Machine-learning estimates for materials that may not exist (not simulated directly)

Q: What does ML-DFT-r2SCAN give for glassy Al-Y-Si-O (cation ratio Al:Y:Si = 45:30:25) (remark: a learned potential made the glass)?
A: The formation energy per atom is -3.3 eV atom⁻¹.

Q: What does ML-r2SCAN+D3 give for glassy As-Sb-Ga (29 at.% Sb and 15 at.% Ga, balance As) (remark: a learned potential made the glass)?
A: The formation energy per atom is -0.2 eV atom⁻¹.

Q: What does ML-r2SCAN+D3 give for amorphous As17Ge16Se36Te31 (remark: a learned potential made the glass)?
A: The formation energy per atom is 0.0 eV atom⁻¹.

Task: estimate the ML-DFT-r2SCAN result for glassy Ti-Si-Sc-O (cation ratio Ti:Si:Sc = 64:25:11) (remark: a learned potential made the glass).
Answer: formation energy per atom -3.0 eV atom⁻¹

Q: What does ML-DFT-r2SCAN give for glassy Si25.3Y13.6O40.9N20.1 (remark: a learned potential made the glass)?
A: The formation energy per atom is -2.6 eV atom⁻¹.

Task: estimate the ML-DFT-r2SCAN result for glassy Si-Mg-Al-O (cation ratio Si:Mg:Al = 91:5:4) (remark: a learned potential made the glass).
Answer: formation energy per atom -2.9 eV atom⁻¹

Q: What does ML-DFT-r2SCAN give for amorphous Sc57Ti30Si13 oxide (remark: a learned potential made the glass)?
A: The formation energy per atom is -3.3 eV atom⁻¹.

Q: What does ML-DFT-r2SCAN give for glassy Ge-Ta-Ti-Al-O (cation ratio Ge:Ta:Ti:Al = 43:31:17:9) (remark: a learned potential made the glass)?
A: The formation energy per atom is -2.6 eV atom⁻¹.

Task: estimate the ML-DFT-r2SCAN result for glassy Ga-Sc-Mg-O (cation ratio Ga:Sc:Mg = 81:15:4) (remark: a learned potential made the glass).
Answer: formation energy per atom -2.5 eV atom⁻¹

Task: estimate the ML-DFT-r2SCAN result for glassy (Ga0.49La0.33Al0.18)2O3 (remark: a learned potential made the glass).
Answer: formation energy per atom -2.9 eV atom⁻¹

Q: What does ML-DFT-r2SCAN give for glassy Si-La-Sc-O (cation ratio Si:La:Sc = 87:10:3) (remark: a learned potential made the glass)?
A: The formation energy per atom is -3.0 eV atom⁻¹.

Task: estimate the ML-r2SCAN+D3 result for glassy Ga-Se-Sb (36 at.% Se and 9 at.% Sb, balance Ga) (remark: a learned potential made the glass).
Answer: formation energy per atom -0.4 eV atom⁻¹

Task: estimate the ML-DFT-r2SCAN result for glassy Si-Y-Ta-O (cation ratio Si:Y:Ta = 45:33:22) (remark: a learned potential made the glass).
Answer: formation energy per atom -3.2 eV atom⁻¹

Q: What does ML-DFT-r2SCAN give for glassy Si-Sr-Ta-O (cation ratio Si:Sr:Ta = 62:27:11) (remark: a learned potential made the glass)?
A: The formation energy per atom is -3.0 eV atom⁻¹.

Q: What does ML-r2SCAN+D3 give for glassy S-Ge-Sb-Se (24 at.% Ge, 14 at.% Sb and 9 at.% Se, balance S) (remark: a learned potential made the glass)?
A: The formation energy per atom is -0.2 eV atom⁻¹.

Task: estimate the ML-r2SCAN+D3 result for amorphous Ge16Al4Sb80 (remark: a learned potential made the glass).
Answer: formation energy per atom 0.0 eV atom⁻¹

Q: What does ML-r2SCAN+D3 give for glassy Sb-Se-Te-Ge (40 at.% Se, 16 at.% Te and 4 at.% Ge, balance Sb) (remark: a learned potential made the glass)?
A: The formation energy per atom is -0.1 eV atom⁻¹.

Task: estimate the ML-r2SCAN+D3 result for amorphous Sb18Ge9As73 (remark: a learned potential made the glass).
Answer: formation energy per atom 0.0 eV atom⁻¹

Q: What does ML-DFT-r2SCAN give for glassy Mg-Al-Sc-O (cation ratio Mg:Al:Sc = 69:27:4) (remark: a learned potential made the glass)?
A: The formation energy per atom is -2.9 eV atom⁻¹.

Task: estimate the ML-r2SCAN+D3 result for amorphous Ge31Si24As8Te37 (remark: a learned potential made the glass).
Answer: formation energy per atom 0.1 eV atom⁻¹

Q: What does ML-DFT-r2SCAN give for amorphous Si51Sc26Y13V10 oxynitride with 31% N (remark: a learned potential made the glass)?
A: The formation energy per atom is -2.6 eV atom⁻¹.

Q: What does ML-DFT-r2SCAN give for glassy Si-Sr-Al-O (cation ratio Si:Sr:Al = 54:36:10) (remark: a learned potential made the glass)?
A: The formation energy per atom is -3.1 eV atom⁻¹.

Q: What does ML-DFT-r2SCAN give for amorphous Si39Sr34Sc27 oxide (remark: a learned potential made the glass)?
A: The formation energy per atom is -3.3 eV atom⁻¹.

Q: What does ML-DFT-r2SCAN give for glassy La-Si-Ta-O (cation ratio La:Si:Ta = 73:24:3) (remark: a learned potential made the glass)?
A: The formation energy per atom is -3.5 eV atom⁻¹.

Q: What does ML-DFT-r2SCAN give for glassy Si-La-Mg-O (cation ratio Si:La:Mg = 52:39:9) (remark: a learned potential made the glass)?
A: The formation energy per atom is -3.3 eV atom⁻¹.

Q: What does ML-r2SCAN+D3 give for glassy Se-Ge-Si (40 at.% Ge and 16 at.% Si, balance Se) (remark: a learned potential made the glass)?
A: The formation energy per atom is -0.1 eV atom⁻¹.

Task: estimate the ML-DFT-r2SCAN result for glassy Si27.9Al8.5Sc2.3O39.8N21.4 (remark: a learned potential made the glass).
Answer: formation energy per atom -2.3 eV atom⁻¹

Task: estimate the ML-r2SCAN+D3 result for glassy Te-Se-Ge (32 at.% Se and 19 at.% Ge, balance Te) (remark: a learned potential made the glass).
Answer: formation energy per atom 0.0 eV atom⁻¹

Task: estimate the ML-r2SCAN+D3 result for amorphous Si26As14Sb12Se36Te12 (remark: a learned potential made the glass).
Answer: formation energy per atom -0.1 eV atom⁻¹

Task: estimate the ML-r2SCAN+D3 result for glassy Sb-Se-S (35 at.% Se and 23 at.% S, balance Sb) (remark: a learned potential made the glass).
Answer: formation energy per atom -0.2 eV atom⁻¹

Task: estimate the ML-r2SCAN+D3 result for glassy S-Sb-Se (26 at.% Sb and 7 at.% Se, balance S) (remark: a learned potential made the glass).
Answer: formation energy per atom -0.1 eV atom⁻¹

Task: estimate the ML-r2SCAN+D3 result for glassy As-Si-Se (33 at.% Si and 32 at.% Se, balance As) (remark: a learned potential made the glass).
Answer: formation energy per atom -0.1 eV atom⁻¹